Approximate values from a learned model.

1. Si$_{0.85}$Ba$_{0.07}$La$_{0.05}$K$_{0.03}$O$_{x}$ glass: ML-r²SCAN+rVV10 (remark: a learned potential made the glass) mass density (ρ) 2.75 g cm⁻³
2. amorphous Zn49Ga48In3 oxide: ML-r²SCAN+rVV10 (remark: a learned potential made the glass) mass density (ρ) 5.37 g cm⁻³
3. Se$_{0.59}$Te$_{0.26}$As$_{0.15}$ glass: ML-r²SCAN+rVV10 (remark: a learned potential made the glass) mass density (ρ) 4.80 g cm⁻³
4. non-crystalline Co$_{0.73}$B$_{0.18}$C$_{0.09}$: ML-r²SCAN (remark: a learned potential made the glass) mass density (ρ) 8.17 g cm⁻³
5. In$_{0.38}$Sn$_{0.36}$Zn$_{0.14}$Al$_{0.12}$O$_{x}$ glass: ML-r²SCAN+rVV10 (remark: a learned potential made the glass) mass density (ρ) 6.29 g cm⁻³
6. silicon titanium oxynitride glass (Si$_{0.92}$Ti$_{0.08}$O$_{1.43}$N$_{0.38}$): ML-r²SCAN+rVV10 (remark: a learned potential made the glass) mass density (ρ) 2.53 g cm⁻³
7. non-crystalline Fe$_{0.5}$Co$_{0.31}$B$_{0.19}$: ML-r²SCAN (remark: a learned potential made the glass) mass density (ρ) 7.73 g cm⁻³
8. silicon titanium oxynitride glass (Si$_{0.8}$Ti$_{0.2}$O$_{1.217}$N$_{0.522}$): ML-r²SCAN+rVV10 (remark: a learned potential made the glass) mass density (ρ) 2.77 g cm⁻³
9. Se$_{0.42}$Te$_{0.32}$Sb$_{0.22}$As$_{0.04}$ glass: ML-r²SCAN+rVV10 (remark: a learned potential made the glass) mass density (ρ) 5.35 g cm⁻³
10. indium zinc tin oxide glass (Zn/(In+Zn+Sn) = 0.4, Sn/(In+Zn+Sn) = 0.16): ML-r²SCAN+rVV10 (remark: a learned potential made the glass) mass density (ρ) 6.45 g cm⁻³
11. Zr$_{0.9}$Lu$_{0.1}$O$_{x}$ glass: ML-r²SCAN+rVV10 (remark: a learned potential made the glass) mass density (ρ) 5.89 g cm⁻³
12. non-crystalline Co$_{0.74}$P$_{0.22}$Zr$_{0.04}$: ML-r²SCAN (remark: a learned potential made the glass) mass density (ρ) 7.97 g cm⁻³
13. Si$_{0.67}$Sr$_{0.19}$Zr$_{0.14}$O$_{x}$ glass: ML-r²SCAN+rVV10 (remark: a learned potential made the glass) mass density (ρ) 3.16 g cm⁻³
14. Si$_{0.54}$Y$_{0.21}$Al$_{0.13}$P$_{0.12}$O$_{x}$ glass: ML-r²SCAN+rVV10 (remark: a learned potential made the glass) mass density (ρ) 3.01 g cm⁻³
15. Mg$_{0.91}$B$_{0.09}$O$_{x}$ glass: ML-r²SCAN+rVV10 (remark: a learned potential made the glass) mass density (ρ) 2.88 g cm⁻³
16. Ta$_{0.66}$Sr$_{0.34}$O$_{x}$ glass: ML-r²SCAN+rVV10 (remark: a learned potential made the glass) mass density (ρ) 6.83 g cm⁻³